Estimates for ideal, clean interfaces

Within ML-predicted r2SCAN+rVV10, the body-centered cubic Ta(110)/α-BaCu₂Se₂(101) interface (remark: this method failed a lab check: work of separation) is found to have a work of separation of 2.6 J/m².
Within ML-predicted r2SCAN+rVV10, the tetragonal Ba₃In₂O₆(001)/hexagonal Li₃P(0001) interface is found to have a work of separation of 1 J/m².